# Neural-network predictions for known or invented materials

We ran ML-DFT (r2SCAN) on Cr2Co3Hg15F30 (R-3, No. 148) and found that its me* (∥ ab) is 0.53 mₑ.

We ran ML-r2SCAN with HSE06 band edges on a Rh vacancy defect in RhSiSe (P21/c, No. 14) (under the most favorable growth conditions for the defect) (remark: further charges may be stable) and found that its formation energy at the VBM for charge state +1 is 2.57 eV.